Machine-learning estimates for possibly hypothetical materials (not first-principles results):

According to ML-r2SCAN+rVV10 with HSE06 band edges, barium incorporated on the potassium sublattice in K$_5$AuP$_2$ [P6$_3$/mmc] (remark: further charges may be stable) has an ε(+/0) − E$_v$ of 1.14 eV.